| formula | space group | case | functional | defect formation energy [eV] |
|---|---|---|---|---|
| Cd2SiTe4 | I-4 | neutral Te vacancy, Te-rich conditions | ML-r²SCAN+rVV10 | 2.11 |